formula, symmetry, theory, remark, result
NbW3Mo4, Pmmm, ML-r2SCAN, -, predicted VBM–CBM gap 0.0 eV
Fe(110) on Li2O(110) (antifluorite structure), -, ML-r²SCAN+rVV10, this method failed a lab check, work of separation (WoS) 1.5 J m-2
C8H22I4N2Pb, "P21/c, monoclinic", ML-r2SCAN, -, static relative permittivity 9
SrInMgTaO6, "P-1, triclinic", ML-r2SCAN, -, bulk modulus B 147 GPa